Estimates for ideal, clean interfaces

Task: estimate the ML-predicted r²SCAN+rVV10 result for Sc3InN(110) grown on Rb2S(110) (remark: this method failed a lab check: work of separation).
Answer: work of separation 0.9 J/m²

Q: What does ML-predicted r²SCAN+rVV10 give for LuS(100) grown on Ta(100)?
A: The work of separation is 2.1 J/m².

Task: estimate the ML-predicted r²SCAN+rVV10 result for Li(110) grown on BeO2H2(001) (remark: this method failed a lab check: work of separation).
Answer: work of separation 0.6 J/m²

Q: What does ML-predicted r²SCAN+rVV10 give for LaBO3(011) grown on MgBe2N2(0001)?
A: The work of separation is 0.7 J/m².

Q: What does ML-predicted r²SCAN+rVV10 give for CuSe2(001) grown on Pt2Si(101)?
A: The work of separation is 1.4 J/m².

Q: What does ML-predicted r²SCAN+rVV10 give for WC(10-10) grown on BiTi8O7(010)?
A: The work of separation is 2.8 J/m².

Q: What does ML-predicted r²SCAN+rVV10 give for Fm-3m Co2FeGa(111) on Pnma ZrGe(001)?
A: The work of separation is 3.8 J/m².

Q: What does ML-predicted r²SCAN+rVV10 give for NbB2(10-11) grown on AlSb(111)B (remark: this method failed a lab check: work of separation)?
A: The work of separation is 1.2 J/m².

Q: What does ML-predicted r²SCAN+rVV10 give for LaRh(010) grown on SrGa4(112)?
A: The work of separation is 1.5 J/m².

Task: estimate the ML-predicted r²SCAN+rVV10 result for YB2(10-11) grown on V2GaC(0001).
Answer: work of separation 3.7 J/m²

Q: What does ML-predicted r²SCAN+rVV10 give for Cu(001) in contact with TiSi2(001) (C49 type) (remark: this method has passed no lab check, and failed one on pairs that react)?
A: The work of separation is 3 J/m².

Task: estimate the ML-predicted r²SCAN+rVV10 result for TiAl3(001) grown on Y4C5(010).
Answer: work of separation 3.4 J/m²

Q: What does ML-predicted r²SCAN+rVV10 give for MgAl2O4(110) grown on cubic La2O3(110)?
A: The work of separation is 1.5 J/m².

Q: What does ML-predicted r²SCAN+rVV10 give for La(111) on TaN(001) (rock salt structure) (remark: this method has passed no lab check, and failed one on pairs that react)?
A: The work of separation is 2.4 J/m².

Task: estimate the ML-predicted r²SCAN+rVV10 result for CaCrO4(100) grown on cubic CdSe(110).
Answer: work of separation 0.5 J/m²

Q: What does ML-predicted r²SCAN+rVV10 give for Cmcm NbB(001) on C2/m Ga2O3(100) (remark: this method failed a lab check: work of separation)?
A: The work of separation is 1.7 J/m².

Task: estimate the ML-predicted r²SCAN+rVV10 result for Cu(110) grown on Bi4Si3O12(110) (remark: this method failed a lab check: work of separation).
Answer: work of separation 1.1 J/m²

Task: estimate the ML-predicted r²SCAN+rVV10 result for Te2O5(001) grown on Li2O(111).
Answer: work of separation 0.5 J/m²

Q: What does ML-predicted r²SCAN+rVV10 give for Au(110) grown on RuO2(110)?
A: The work of separation is 1.3 J/m².

Q: What does ML-predicted r²SCAN+rVV10 give for Na(110) grown on cubic GeTe(100) (remark: this method failed a lab check: work of separation)?
A: The work of separation is 0.8 J/m².

Task: estimate the ML-predicted r²SCAN+rVV10 result for I4/mmm Ca4P2O(001) on Fm-3m KCl(110).
Answer: work of separation 0.5 J/m²

Q: What does ML-predicted r²SCAN+rVV10 give for LaRh2(110) grown on FeCo(110)?
A: The work of separation is 3.5 J/m².

Task: estimate the ML-predicted r²SCAN+rVV10 result for Sr2Si(100) grown on AlN(10-10).
Answer: work of separation 1.5 J/m²

Q: What does ML-predicted r²SCAN+rVV10 give for Co2MnSi(111) grown on Ru(10-10)?
A: The work of separation is 4.8 J/m².

Task: estimate the ML-predicted r²SCAN+rVV10 result for Ru(10-10) grown on Zr3AlN(021).
Answer: work of separation 5.2 J/m²

Task: estimate the ML-predicted r²SCAN+rVV10 result for P-3m1 HfS2(0001) on P42/mnm TiO2(110).
Answer: work of separation 0.3 J/m²

Q: What does ML-predicted r²SCAN+rVV10 give for WN(0001) grown on NbGa3(101)?
A: The work of separation is 4.6 J/m².

Q: What does ML-predicted r²SCAN+rVV10 give for TiSi(110) grown on Cd(0001)?
A: The work of separation is 1.4 J/m².

Task: estimate the ML-predicted r²SCAN+rVV10 result for AuZn(110) grown on ScSi(010).
Answer: work of separation 2.4 J/m²

Task: estimate the ML-predicted r²SCAN+rVV10 result for P6/mmm YB2(10-11) on Fm-3m MgS(100) (remark: this method failed a lab check: work of separation).
Answer: work of separation 0.9 J/m²

Task: estimate the ML-predicted r²SCAN+rVV10 result for Mg(0001) grown on Rb2PbCl6(111) (remark: this method failed a lab check: work of separation).
Answer: work of separation 1.7 J/m²

Q: What does ML-predicted r²SCAN+rVV10 give for Al(001) in contact with α-MoB-type WB(112) (remark: this method has passed no lab check, and failed one on pairs that react)?
A: The work of separation is 3 J/m².